{"formula": "amorphous Te14Ge35Se41S10", "xc": "ML-r²SCAN with HSE06's shift", "remark": "a learned potential made the glass; this method failed a lab check", "estimated Eg (Tauc) [eV]": 1.11}
{"formula": "Zn2Al7La3", "sg": "R-3m", "case": "Al and Zn on each other's sites, charge: 0", "xc": "ML-r2SCAN", "formation energy of a pair of neighbouring anti-site defects [eV]": 0.15}
{"formula": "NO2", "sg": "P-1", "case": "Cl incorporated on the O sublattice (Cl(O))", "xc": "ML-HSE06", "remark": "further charges may be stable", "(+/0) charge transition level above the VBM [eV]": 1.28}
{"formula": "InZn3Y2", "sg": "R-3m", "xc": "ML-r2SCAN", "unscreened plasma frequency [eV]": 4.46}
{"formula": "InCo23Ca6", "sg": "Fm-3m", "xc": "ML-r²SCAN, quasi-harmonic to first order", "mean linear thermal expansion coefficient at 300 K from r2SCAN [×10⁻⁶ K⁻¹]": 14.0}
{"formula": "KZn3InCu18O17", "sg": "P312", "xc": "ML-PBEsol+U, on the structure from r²SCAN+U", "optical dielectric constant": 7.00}
{"formula": "Rh5Pt3Ag8TaMg2Y15", "sg": "P4/mbm", "xc": "ML-r2SCAN", "estimated Eg [eV]": 0.00}
{"formula": "GaZn2Ru3", "sg": "P-3m1", "case": "(10-10) face", "xc": "ML-r2SCAN", "WF [eV]": 4.54}